Calculated results with some random noise added

Compound & Case & Theory & Remark & Ε(0/-2) above the valence band maximum [eV] \\
\hline
tetragonal SrTiO3 & Mg on Ti's site & approximate HSE06 & sensitive to the host's soft mode; the perfect host can distort, which the reference lacks; the host may rearrange around Mg_Ti(0) & 0.55 \\